Surrogate-model predictions

compound	method	remark	work of separation [J/m²]
trigonal ZrS₂ (0001) on a cubic Ca₂Ta₂O₇ (100) substrate	estimated r²SCAN+rVV10	-	0.5
W (111) [Pm3̄n] on a cubic V₃Sb (111) substrate	estimated r²SCAN+rVV10	-	6.2
cubic HoAs (100) on a tetragonal TiAlN₂ (110) [rock salt (100)] substrate	estimated r²SCAN+rVV10	-	1.5
I4/mmm Gd2BiO2(101) on Pnma Sr3GeO(100)	estimated r²SCAN+rVV10	this method failed a lab check: work of separation	1.3
cubic KF (100) on a SiO₂ (001) [P4₁2₁2] substrate	estimated r²SCAN+rVV10	-	0.7
hexagonal TaGe₂ (101̄0) on a monoclinic Nb₂Se₃ (101̄) substrate	estimated r²SCAN+rVV10	-	1.5
orthorhombic PtGe (001) on a trigonal La₂O₃ (011̄1) substrate	estimated r²SCAN+rVV10	this method failed a lab check: work of separation	1.1
hexagonal MoC (101̄0) on an orthorhombic RuAs₂ (101) substrate	estimated r²SCAN+rVV10	this method failed a lab check: work of separation	3.4
I41md TaP(001) on P43212 ZnP2(001)	estimated r²SCAN+rVV10	this method failed a lab check: work of separation	2.7
cubic SmRh (110) on a cubic Rb₂Se (110) substrate	estimated r²SCAN+rVV10	this method failed a lab check: work of separation	0.8
cubic NdTe (100) on a trigonal Nd₂O₃ (0001) substrate	estimated r²SCAN+rVV10	this method failed a lab check: work of separation	0.9
cubic V (100) on a hexagonal TaB₂ (0001) substrate	estimated r²SCAN+rVV10	-	6
cubic V₃Ge (100) on a trigonal Sc₂C (0001) substrate	estimated r²SCAN+rVV10	-	3.1
cubic MgPd (111) on a cubic PtSn₂ (111) substrate	estimated r²SCAN+rVV10	-	2.5
monoclinic MoO₂ (010) on a tetragonal CoSn₂ (100) substrate	estimated r²SCAN+rVV10	-	0.8
hexagonal Cr₂AlC (0001) on an orthorhombic SnWO₄ (010) substrate	estimated r²SCAN+rVV10	this method failed a lab check: work of separation	1.3